At 300 K, NiP3Zr5 has an ML-estimated coefficient of thermal conductivity of 9 W/m·K.
Input parameters for Br3Cu3EuH6O6: ML-estimated thermal conductivity = 0.99 W/(m K)